Approximate values from a learned model.

When Li2LaTi2O7 (lithium lanthanum titanium oxide) [I4/mmm] is calculated with ML-r2SCAN, the elastic constant C11 is 267 GPa.
We ran ML-r2SCAN on intermetallic Ca6Sc4Al40Pd5 [Pm] and found that its elastic constant C11 is 151 GPa.
When V3Cr2Ge4Mo10Ir5 [P1] is calculated with ML-r2SCAN, the elastic constant C11 is 421 GPa.
When Ti3Rh2Pt [P4/mmm] is calculated with ML-r2SCAN, the elastic constant C11 is 330 GPa.